# Approximate values from a learned model for real and hypothetical materials

We ran ML-r²SCANh on CuGeAsS (P-1, No. 2) (remark: without LO-TO splitting) and found that its highest phonon wavenumber at q = 0 (without LO–TO splitting) is 365 1/cm. When Fe(100)/monolayer GeSe is calculated with ML-r²SCAN+rVV10, the W_ad (unrelaxed) is 3.53 J m⁻². We ran ML-HSE06 + SOC on the junction between CdTe0.25S0.75 and AlSb0.9375As0.0625, (001) orientation, at the in-plane lattice constant of GaSb (remark: this method failed a lab check) and found that its E_v(CdS0.75Te0.25) - E_v(AlAs0.0625Sb0.9375) is -1.00 eV. We ran ML-HSE06 + SOC on the junction between Ge0.125Si0.875 and Ge0.53125Si0.46875, (001) orientation, at the in-plane lattice constant of Ge (remark: this method failed a lab check) and found that its E_v(Si0.875Ge0.125) - E_v(Si0.46875Ge0.53125) is -0.19 eV.